Estimates for ideal, clean interfaces

formula; theory; remark; interfacial work of separation [J/m^2]
P63/mmc Hf3Al3C5(0001) on Pnma LaInO3(100); ML-estimated r²SCAN+rVV10; this method failed a lab check: work of separation; 3.17